β-Ga1.5In0.5O3/β-Al0.25In0.25Ga1.5O3 heterojunction, (−201) orientation, at the in-plane lattice constant of β-Ga2O3
functional: an ML model of a dielectric-dependent hybrid + SOC
remark: this method failed a lab check
valence band step from the second layer to the first layer: 0.20 eV

β-Al1.25In0.25Ga0.5O3/β-Ga1.25Al0.75O3 heterojunction, (001) orientation, at the in-plane lattice constant of β-AlGaO3
functional: an ML model of a dielectric-dependent hybrid + SOC
remark: this method failed a lab check
valence band step from the second layer to the first layer: -0.10 eV

BaTi0.25Hf0.75O3/LaLuO3 heterojunction, (001) orientation, at the in-plane lattice constant of Ba0.5Pb0.5Zr0.5Sn0.5O3
functional: an ML model of a dielectric-dependent hybrid + SOC
remark: this method failed a lab check
valence band step from the second layer to the first layer: -0.42 eV

SrHfO3/BiLuO3 heterojunction, (001) orientation, at the in-plane lattice constant of BiSc0.25Lu0.75O3
functional: an ML model of a dielectric-dependent hybrid + SOC
remark: this method failed a lab check
valence band step from the second layer to the first layer: -1.34 eV

β-Ga0.75Al1.25O3/β-Ga2O3 heterojunction, (010) orientation, at the in-plane lattice constant of β-Al0.25Ga1.75O3
functional: an ML model of a dielectric-dependent hybrid + SOC
remark: this method failed a lab check
valence band step from the second layer to the first layer: -0.06 eV

BaTi0.75Sn0.25O3/Na0.5K0.5TaO3 heterojunction, (001) orientation, at the in-plane lattice constant of CaZr0.5Hf0.5O3
functional: an ML model of a dielectric-dependent hybrid + SOC
remark: this method failed a lab check
valence band step from the second layer to the first layer: 0.06 eV

β-Al0.5In0.25Ga1.25O3/β-AlGa0.75In0.25O3 heterojunction, (010) orientation, at the in-plane lattice constant of β-Ga2O3
functional: an ML model of a dielectric-dependent hybrid + SOC
remark: this method failed a lab check
valence band step from the second layer to the first layer: 0.18 eV

LaScO3/K0.5Ag0.5Ta0.25Nb0.75O3 heterojunction, (001) orientation, at the in-plane lattice constant of PbSnO3
functional: an ML model of a dielectric-dependent hybrid + SOC
remark: this method failed a lab check
valence band step from the second layer to the first layer: -0.45 eV

YScO3/NaSbO3 heterojunction, (001) orientation, at the in-plane lattice constant of SrTiO3
functional: an ML model of a dielectric-dependent hybrid + SOC
remark: this method failed a lab check
valence band step from the second layer to the first layer: 0.79 eV

β-Al0.25In0.25Ga1.5O3/β-In0.5Al1.5O3 heterojunction, (001) orientation, at the in-plane lattice constant of β-Al0.5Ga1.5O3
functional: an ML model of a dielectric-dependent hybrid + SOC
remark: this method failed a lab check
valence band step from the second layer to the first layer: 0.26 eV

β-AlGaO3/β-Al0.75In0.5Ga0.75O3 heterojunction, (−201) orientation, at the in-plane lattice constant of β-Al0.25In0.25Ga1.5O3
functional: an ML model of a dielectric-dependent hybrid + SOC
remark: this method failed a lab check
valence band step from the second layer to the first layer: -0.39 eV

Ag0.5K0.5TaO3/Pb0.5Ba0.5TiO3 heterojunction, (001) orientation, at the in-plane lattice constant of PbHfO3
functional: an ML model of a dielectric-dependent hybrid + SOC
remark: this method failed a lab check
valence band step from the second layer to the first layer: -0.44 eV

β-Ga0.5Al1.5O3/β-Ga1.25Al0.75O3 heterojunction, (010) orientation, at the in-plane lattice constant of β-Al0.75In0.5Ga0.75O3
functional: an ML model of a dielectric-dependent hybrid + SOC
remark: this method failed a lab check
valence band step from the second layer to the first layer: -0.17 eV

β-Al1.25In0.5Ga0.25O3/β-Al1.5In0.25Ga0.25O3 heterojunction, (010) orientation, at the in-plane lattice constant of β-AlIn0.5Ga0.5O3
functional: an ML model of a dielectric-dependent hybrid + SOC
remark: this method failed a lab check
valence band step from the second layer to the first layer: 0.03 eV

NaTaO3/KTaO3 heterojunction, (001) orientation, at the in-plane lattice constant of LSAT
functional: an ML model of a dielectric-dependent hybrid + SOC
remark: this method failed a lab check
valence band step from the second layer to the first layer: -0.13 eV

AgNbO3/LaGaO3 heterojunction, (001) orientation, at the in-plane lattice constant of PbSn0.5Ti0.5O3
functional: an ML model of a dielectric-dependent hybrid + SOC
remark: this method failed a lab check
valence band step from the second layer to the first layer: 0.84 eV

BaGe0.25Sn0.75O3/PbHfO3 heterojunction, (001) orientation, at the in-plane lattice constant of SrZrO3
functional: an ML model of a dielectric-dependent hybrid + SOC
remark: this method failed a lab check
valence band step from the second layer to the first layer: -1.02 eV

SrSn0.75Zr0.25O3/Sr0.5Ca0.5Zr0.5Hf0.5O3 heterojunction, (001) orientation, at the in-plane lattice constant of SrTiO3
functional: an ML model of a dielectric-dependent hybrid + SOC
remark: this method failed a lab check
valence band step from the second layer to the first layer: -0.22 eV

NaTaO3/NaSbO3 heterojunction, (001) orientation, at the in-plane lattice constant of NdScO3
functional: an ML model of a dielectric-dependent hybrid + SOC
remark: this method failed a lab check
valence band step from the second layer to the first layer: 0.37 eV

AgTaO3/BiAlO3 heterojunction, (001) orientation, at the in-plane lattice constant of LSAT
functional: an ML model of a dielectric-dependent hybrid + SOC
remark: this method failed a lab check
valence band step from the second layer to the first layer: 0.20 eV

LaGaO3/LaAl0.5Ga0.5O3 heterojunction, (001) orientation, at the in-plane lattice constant of PbSn0.5Ti0.5O3
functional: an ML model of a dielectric-dependent hybrid + SOC
remark: this method failed a lab check
valence band step from the second layer to the first layer: -0.08 eV

LaSc0.25Al0.75O3/LaAlO3 heterojunction, (001) orientation, at the in-plane lattice constant of SrSn0.25Ti0.75O3
functional: an ML model of a dielectric-dependent hybrid + SOC
remark: this method failed a lab check
valence band step from the second layer to the first layer: -0.06 eV

β-AlGa0.5In0.5O3/β-Al2O3 heterojunction, (010) orientation, at the in-plane lattice constant of β-AlGaO3
functional: an ML model of a dielectric-dependent hybrid + SOC
remark: this method failed a lab check
valence band step from the second layer to the first layer: 0.18 eV

AgNbO3/CaGe0.25Sn0.75O3 heterojunction, (001) orientation, at the in-plane lattice constant of NdGaO3
functional: an ML model of a dielectric-dependent hybrid + SOC
remark: this method failed a lab check
valence band step from the second layer to the first layer: 1.63 eV

β-In0.5Al0.5GaO3/β-Al0.25In0.25Ga1.5O3 heterojunction, (010) orientation, at the in-plane lattice constant of β-In0.25Ga1.75O3
functional: an ML model of a dielectric-dependent hybrid + SOC
remark: this method failed a lab check
valence band step from the second layer to the first layer: 0.16 eV

PbZrO3/PbSnO3 heterojunction, (001) orientation, at the in-plane lattice constant of PbHfO3
functional: an ML model of a dielectric-dependent hybrid + SOC
remark: this method failed a lab check
valence band step from the second layer to the first layer: 0.32 eV

LaScO3/Ba0.5Sr0.5Hf0.25Ti0.75O3 heterojunction, (001) orientation, at the in-plane lattice constant of SrTi0.5Ge0.5O3
functional: an ML model of a dielectric-dependent hybrid + SOC
remark: this method failed a lab check
valence band step from the second layer to the first layer: 0.09 eV

LaLuO3/KTaO3 heterojunction, (001) orientation, at the in-plane lattice constant of SrHfO3
functional: an ML model of a dielectric-dependent hybrid + SOC
remark: this method failed a lab check
valence band step from the second layer to the first layer: 0.18 eV

K0.5Ag0.5NbO3/SrSnO3 on Sr0.5Pb0.5HfO3(001)
functional: an ML model of a dielectric-dependent hybrid + SOC
remark: this method failed a lab check
valence band step from the second layer to the first layer: 0.99 eV

K0.5Na0.5Nb0.75Sb0.25O3/Ag0.5K0.5NbO3 heterojunction, (001) orientation, at the in-plane lattice constant of SrTiO3
functional: an ML model of a dielectric-dependent hybrid + SOC
remark: this method failed a lab check
valence band step from the second layer to the first layer: -0.80 eV

β-Ga1.25Al0.75O3/β-Ga1.75In0.25O3 heterojunction, (001) orientation, at the in-plane lattice constant of β-Al1.25In0.25Ga0.5O3
functional: an ML model of a dielectric-dependent hybrid + SOC
remark: this method failed a lab check
valence band step from the second layer to the first layer: -0.09 eV

BiAlO3/K0.5Na0.5SbO3 on SrGeO3(001)
functional: an ML model of a dielectric-dependent hybrid + SOC
remark: this method failed a lab check
valence band step from the second layer to the first layer: 1.53 eV